Approximate values from a learned model for known or invented materials

Calculations on MnBC5O5Cl2 (Fdd2) with ML-DFT (r2SCAN) (remark: without LO-TO splitting) yield a top zone-centre optical mode of 2039 cm⁻¹.
With ML-DFT (r2SCAN), we obtain for the Ge (110)/La2Sn5 interface a γ_int of 0.27 J/m².
Calculations on TiNb4Mo3 (R-3m) with ML-DFT (r2SCAN) yield a compression modulus of 201 GPa.
With ML-r2SCAN+rVV10, we obtain for P-3m1 SiTe2(01-11) on I4/mcm W5Si3(100) (remark: this method failed a lab check) a work of separation W_sep of 1.87 J/m².